# ML estimates for materials that may not exist (not simulated directly)

ML-r2SCAN on a learned potential's paths run on tetragonal Hf₃Sc (#130), interstitial hafnium diffusion, path: the easiest finished: migration barrier E_m = 0.32 eV
ML-hybrid DFT (HSE06) run on trigonal C₂H₂N₆ (#156) finished: electronic contribution to the dielectric constant = 2.86